Estimates for ideal, clean interfaces

Within surrogate r²SCAN+rVV10, Sc₂Te₃(001) deposited on Ge(110) is found to have a work of separation of 1.19 J/m².